Approximate values: calculated results with some random noise added.

At the approximate DFT-HSE06 level, the trap depth E_c − E_t (+1/0) for the complex formed by a nitrogen atom occupying an oxygen lattice site and an interstitial copper atom in monoclinic HfO2 (P21/c) is about 3.09 eV.
Going by approximate DFT-HSE06, the trap depth E_c − E_t (+1/−1) for the complex formed by a gallium atom occupying an aluminum lattice site and an interstitial hydrogen atom in θ-Al2O3 (C2/m) should be 2.5 eV.
Note that the approximate DFT-HSE06 trap depth E_c − E_t (0/−2) for the complex formed by a beryllium atom occupying an aluminum lattice site and a silicon atom occupying an aluminum lattice site in 2H-AlN (remark: at or just beyond a band edge in HSE06) is -0.22 eV.
Density functional theory with approximate DFT-HSE06 puts the trap depth E_c − E_t (+1/0) for Ge on Si's site next to a vacancy of Si in 4H-SiC (P63mc) (remark: Ge_Si–v_Si(+1) can rearrange into a lower defect; Ge_Si–v_Si(0) can rearrange into a lower defect; Ge_Si–v_Si can rearrange into a lower defect; at or just beyond a band edge in HSE06) at 3.6 eV.
In approximate DFT-HSE06, the trap depth E_c − E_t (+1/0) associated with the complex formed by a boron atom occupying a carbon lattice site and an interstitial hydrogen atom in 3C-SiC (F-43m) is about 1.93 eV.
With approximate DFT-HSE06, the trap depth E_c − E_t (0/−1) for the complex formed by a silicon atom occupying a gallium lattice site and a vacant gallium site in wurtzite GaN (P63mc) is 1.9 eV.
